Predictions of a model fitted to DFT (not first-principles results)

With ML-r²SCAN+rVV10, we obtain for Na3TaTe4 (space group I-42m) a magnetic moment per atom of 0.000 Bohr magnetons per atom. Calculations on RbRaLaWO₆ (space group R3) with ML-r²SCAN+rVV10 yield a magnetic moment per atom of 0.000 Bohr magnetons per atom. Calculations on the point defect N_O in BaZn(BO₃)F (space group P6̄) with ML-HSE (remark: further charges may be stable) yield a donor ionization energy (+1/0) of 4.82 eV. With ML-r²SCAN + spin-orbit coupling, we obtain for KCsB2Cl8 (space group P2) a spin splitting of the valence band of 1.18 meV. Calculations on La₅Zn₄Al (space group P4/mmm) with ML-r²SCAN yield a ZPVE of 18.9 meV per atom. With ML-r²SCAN, we obtain for Mg₆Ni₂IrRh₃ (space group P1̄) a D(E_F) of 0.430 per eV per atom. Calculations on NiPtSi (space group Pnma) with ML-revTPSS yield an average volume per atom of 12.5 Å³/atom. With ML-r²SCAN, we obtain for LaNd₁₅HfMg₆Al₂Ga₂ (space group C2) a bare conduction-electron plasma energy E_p of 1.56 eV. Calculations on RuAu₅Cu₆ (space group Cmmm) with ML-r²SCAN yield a ⟨ε_2^inter⟩ (800–2500 nm) of 57.0. Calculations on K₃Gd(AsO₄)₂ (space group P2₁/m) with ML-r²SCAN yield a separation of the two highest valence bands in the VBM spin channel of 0.001 eV. Calculations on Ba₂LaTaSe₂O₁₀ (space group Pnma) (T/K = 300) with ML-r²SCAN yield a frequency below which phonons contribute 50% of κ_L of 38.8 1/cm. With ML-r²SCAN+rVV10, we obtain for SrScAgS₃ (space group C2/m) an elastic tensor component C33 of 108 GPa.